Learned estimates of DFT results for possibly hypothetical materials (not first-principles results).

- CdGa2S4 (space group I-4): ML-r2SCAN meta-GGA electronic contribution to the dielectric constant from r2SCAN 5.30
- Au3BaSn (space group I4mm): ML-r2SCAN meta-GGA G 15.1 GPa
- C8H7N3OS (space group P21/c), N_H: ML-r2SCAN with HSE06 band edges (remark: further charges may be stable) charge-state transition level (+/0) referenced to the VBM 0.40 eV
- palmierite-type Ba3O8V2, H_i: ML-r2SCAN with HSE06 band edges (remark: further charges may be stable) charge-state transition level (+/0) referenced to the VBM 3.89 eV
- Bi2HfMgPt2 (space group I-42d): ML-HSE06 hybrid DFT predicted electronic band gap 0.00 eV
- a-Si0.79Mg0.15B0.06O0.854N0.644: ML-r2SCAN meta-GGA (remark: a learned potential made the glass) static relative permittivity 6.72
- Tl (0001) bonded to NiSi (011): ML-r2SCAN+rVV10 (remark: this method failed a lab check) interfacial cleavage energy 1.43 J m⁻²
- amorphous Si61B39 oxynitride with 18% N: ML-r2SCAN+rVV10 (remark: a learned potential made the glass) Young's modulus (Y) 66 GPa
- Na2ZrSe3 (space group P21/c), (010) surface: ML-r2SCAN+rVV10 ionization energy 5.05 eV
- GaO3Zr (space group Ibca): ML-HSE06 hybrid DFT G 66 GPa
- Zn3MoO6 (space group C2), Ta on Mo's site: ML-HSE06 hybrid DFT (remark: further charges may be stable) charge-state transition level (0/−) referenced to the VBM 0.62 eV
- KSe3Si (space group P-1): ML-r2SCAN+rVV10 predicted electronic band gap 1.86 eV
- Os2TiLa (space group Fm-3m): ML-r2SCAN+rVV10 G 42.1 GPa
- BiOI monolayer contacted by RhTe2: ML-r2SCAN+rVV10 with HSE06 band edges (remark: this method failed a lab check) n-SBH 0.19 eV
- AgCuAl2Te4 (space group I-4), Ag vacancy: ML-r2SCAN+rVV10 with HSE06 band edges (remark: further charges may be stable) charge-state transition level (0/−) referenced to the VBM 0.06 eV
- O4S3Sr4 (space group Pm): ML-r2SCAN meta-GGA hole effective mass m_h* 1.76 m0